Zn<sub>2</sub>PtMg (Fm-3m, cubic) was studied in ML-r2SCAN, where its density of states at the Fermi energy equals 0.273 per eV per atom. Within ML-r2SCAN, Al<sub>2</sub>Cu<sub>2</sub>Ca<sub>3</sub> (Pbcm, orthorhombic) is found to have a density of states at the Fermi energy of 0.467 per eV per atom. Within ML-r2SCAN, filled skutterudite EuRu4P12 is found to have a density of states at the Fermi energy of 0.252 per eV per atom. Within ML-r2SCAN, Ga<sub>3</sub>MgGd<sub>2</sub> (Fmmm, orthorhombic) is found to have a density of states at the Fermi energy of 0.418 per eV per atom.